Machine-learning estimates, not calculations

Compound, Functional, Remark, Result
BaTe2(101) deposited on NiCl2(0001), estimated r2SCAN+rVV10, -, work of interfacial separation 0.3 J/m^2
Ti2N(110) deposited on ScGe(010), estimated r2SCAN+rVV10, -, work of interfacial separation 2.55 J/m^2
In(101) on ZnAl2O4(001) (spinel structure), estimated r2SCAN+rVV10, this method failed a lab check: a work of adhesion's change between two substrates, work of separation (WoS) 0.49 J/m^2
Ag(111) deposited on MgCl2(0001), estimated r2SCAN+rVV10, this method failed a lab check: work of separation, work of interfacial separation 0.31 J/m^2
Ni(100) deposited on HfSiO4(110), estimated r2SCAN+rVV10, this method failed a lab check: work of separation, work of interfacial separation 1.21 J/m^2
NaCl(100) deposited on CaSe(100), estimated r2SCAN+rVV10, -, work of interfacial separation 0.27 J/m^2
P-3m1 MgAl2C2(10-11) on P-31m CaSb2O6(11-20), estimated r2SCAN+rVV10, -, work of interfacial separation 1.81 J/m^2
Co2MnSi(111) deposited on Ca(100), estimated r2SCAN+rVV10, -, work of interfacial separation 2.77 J/m^2
TaNi2(001) deposited on Ta(100), estimated r2SCAN+rVV10, -, work of interfacial separation 4.73 J/m^2
C2/m Ta2Te3(20-1) on Fm-3m KI(110), estimated r2SCAN+rVV10, this method failed a lab check: work of separation, work of interfacial separation 0.24 J/m^2
CuAu3(111) deposited on NdOCl(001), estimated r2SCAN+rVV10, this method failed a lab check: work of separation, work of interfacial separation 0.38 J/m^2
TiRe(110) deposited on In4Te3(010), estimated r2SCAN+rVV10, this method failed a lab check: work of separation, work of interfacial separation 1.55 J/m^2
R-3m Bi(0001) on R-3 YI3(0001), estimated r2SCAN+rVV10, this method failed a lab check: work of separation, work of interfacial separation 0.27 J/m^2
YbHg(110) deposited on SrS(100), estimated r2SCAN+rVV10, this method failed a lab check: work of separation, work of interfacial separation 0.79 J/m^2
Pt2B(0001) deposited on Mg(0001), estimated r2SCAN+rVV10, -, work of interfacial separation 3.51 J/m^2
Fm-3m CoSi2(111) on P63/mmc Na3As(0001), estimated r2SCAN+rVV10, this method failed a lab check: work of separation, work of interfacial separation 0.92 J/m^2
Imm2 Cu2SnTe3(101) on P-3m1 BaMg2Sb2(0001), estimated r2SCAN+rVV10, this method failed a lab check: work of separation, work of interfacial separation 0.64 J/m^2
V(110) on a Ni2B(101) substrate, estimated r2SCAN+rVV10, "this method has passed no lab check, and failed one on pairs that react", work of separation (WoS) 5.28 J/m^2
Ti3InN(100) deposited on Li2CeP2(10-11), estimated r2SCAN+rVV10, this method failed a lab check: work of separation, work of interfacial separation 1.95 J/m^2
YMg(110) deposited on OsSi(110), estimated r2SCAN+rVV10, this method failed a lab check: work of separation, work of interfacial separation 3.41 J/m^2
FePt(101) deposited on HfC(100), estimated r2SCAN+rVV10, -, work of interfacial separation 2.39 J/m^2
Cmcm ScSi(001) on I-4 Ti3Ge(110), estimated r2SCAN+rVV10, -, work of interfacial separation 2.44 J/m^2
ErAuSn(110) deposited on AlTaO4(010), estimated r2SCAN+rVV10, -, work of interfacial separation 1.47 J/m^2
Pd3B(110) deposited on Ag2GeS3(100), estimated r2SCAN+rVV10, this method failed a lab check: work of separation, work of interfacial separation 1.31 J/m^2